Machine-learning estimates, not calculations

estimated HSE predicts that O on Ge's site next to Si on Ge's site in diamond-cubic Ge [Fd-3m] (remark: shallow levels aren't counted) has an acceptor level (0/-1) above Ev of 0.65 eV.
ML-predicted HSE predicts that the complex formed by Se on the O site and a vacancy on the O sublattice (Se_{O}–V_{O}) in hexagonal La2O3 has a pair binding energy (energy released on pairing) for Se_{O}⁰ + V_{O}⁺¹ ⇌ (Se_{O}-V_{O})⁺¹ of 0.48 eV.
ML-estimated HSE gives the complex formed by Al on the Ca site and Hf on the Ca site (Al_{Ca}–Hf_{Ca}) in CaF2 [Fm-3m] (remark: shallow levels aren't counted) an acceptor level (0/-1) above Ev of 8.71 eV.
ML-predicted HSE gives vanadium migration by the interstitial mechanism in ZrO2 [P21/c] (monoclinic, charge +5) a migration barrier of 1.96 eV.
ML-HSE gives the complex formed by Hf on the Si site and P on the O site (Hf_{Si}–P_{O}) in alpha-quartz SiO2 a pair binding energy (energy released on pairing) for neutral defects of 0.28 eV.
estimated r²SCAN gives diffusion of the Sb_{Sn}-V_{Sn} complex in rutile SnO2 (-3 charge state) a migration barrier of 3.21 eV.
ML-predicted HSE gives Cd on Zn's site next to P on Se's site in zinc-blende ZnSe [F-43m] a pair binding energy (energy released on pairing) for EF at the VBM of 0.36 eV.
surrogate HSE predicts that the complex formed by Cu on the Hf site and Cu on the Hf site (Cu_{Hf}–Cu_{Hf}) in HfO2 [Pca21] has a pair binding energy (energy released on pairing) for Cu_{Hf}⁻³ + Cu_{Hf}⁻² ⇌ (Cu_{Hf}-Cu_{Hf})⁻⁵ of -0.23 eV.